Within ML-r2SCAN with HSE06 band edges, Be on B's site in RbNa2BO3 (space group Pmmn) (remark: further charges may be stable) is found to have a transition level ε(+/0) measured from the VBM of 0.52 eV. the interface of In0.3125Al0.3125Ga0.375P with GaAs1−xSbx (x = 0.0625), pseudomorphic on In0.1875Al0.5625Ga0.25As(110) was studied in ML-HSE06+SOC (remark: this method failed a lab check), where its conduction band lineup (GaAs0.9375Sb0.0625 measured from In0.3125Al0.3125Ga0.375P) equals -0.37 eV. Within ML-HSE06+SOC, the interface of Si1−xGex (x = 0.90625) with Si1−xGex (x = 0.8125), pseudomorphic on Si0.75Ge0.25(001) (remark: this method failed a lab check) is found to have a valence band lineup (Si0.09375Ge0.90625 measured from Si0.1875Ge0.8125) of 0.10 eV. Within ML-r2SCAN with hybrid band edges, the amorphous ZrxTi1−xO2 (x = 0.6)/InP interface (remark: a learned potential made the glass; this method failed a lab check) is found to have a conduction band offset (barrier for electrons) of 1.62 eV. orthorhombic Cu2SbTe2 (space group #62) was studied in ML-HSE06, where its predicted band gap equals 0.09 eV. Within ML-r2SCAN, cubic Ta5CuIr6 (space group #229) is found to have a predicted band gap of 0.00 eV. Within ML-r2SCAN, trigonal BaSn12GeRu7 (space group #164) is found to have a direction-averaged coefficient of linear thermal expansion (CLTE) at room temperature of 9.9 ppm/°C. Within ML-HSE06, BiInSe3 (space group Pnma) is found to have an optical dielectric constant of 10.3. The (102) surface of NiPt3Mg4 (space group P21/m) was studied in ML-RPBE, where its energy of hydrogen adsorption with the revised Perdew–Burke–Ernzerhof (RPBE) functional equals -0.62 eV. the rhombohedral CsClOs4Ga4(11-20) surface (space group #166) was studied in ML-PBEsol, where its E_vac − E_F equals 3.84 eV. hexagonal Fe2NiO3 (space group #194) was studied in ML-r2SCAN, where its predicted band gap equals 0.21 eV. Within ML-r2SCAN, hexagonal Th7Ir3 (space group #186) is found to have a bulk modulus B of 83 GPa. Within ML-HSE06, O_F in scheelite-type SrZnF4 (remark: further charges may be stable) is found to have an acceptor ionization energy (0/-) of 3.60 eV. rhombohedral La3Eu4MnO12 (space group #161) (T/K = 300) was studied in ML-r2SCAN, where its isotopically pure κ_ph equals 2.67 W/(m K). Within ML-r2SCAN+rVV10 with HSE06 band edges, cubic RuS2 (100) with a tetragonal Ga2AsP (001) [zincblende (100)] overlayer is found to have a valence band lineup (Ga2AsP measured from RuS2) of 0.90 eV. rhombohedral Sr2NI (10-14) with a cubic GaAs (110) overlayer, lattice match 2 was studied in ML-r2SCAN+rVV10 with HSE06 band edges, where its valence band lineup (GaAs measured from Sr2NI) equals 0.30 eV.